{"compound": "amorphous In77Co13Si10 oxide", "method": "ML-r2SCAN+rVV10", "remark": "a learned potential made the glass", "formation energy [eV/atom]": -1.93}
{"compound": "a-ZrO2 covered by AuIr", "method": "ML-r2SCAN", "remark": "a learned potential made the glass; this method failed a lab check", "effective work function [eV]": 4.80}
{"compound": "Al2Ag7IrY2", "space_group": "Pmmm", "method": "ML-r2SCAN", "shear modulus [GPa]": 35.8}
{"compound": "U14B7P2W3O48", "space_group": "Cmmm", "method": "ML-r2SCAN, from the Fermi surface", "mean plasma frequency [eV]": 0.35}
{"compound": "SnMn2Hf2", "space_group": "C2/c", "system": "(10-1) surface", "method": "ML-r2SCAN", "work function [eV]": 3.88}
{"compound": "glassy 93SiO2–7MgO (mol%)", "method": "ML-r2SCAN", "remark": "a learned potential made the glass", "formation energy [eV/atom]": -2.91}
{"compound": "CrTaCa2C2N2", "space_group": "P63/mmc", "system": "neutral point defect V_N, N-rich", "method": "ML-r2SCAN", "defect formation energy [eV]": 2.74}
{"compound": "a-ZrO2 covered by largely disordered CaPt", "method": "ML-r2SCAN", "remark": "a learned potential made the glass", "unrelaxed work of separation [J/m²]": 3.61}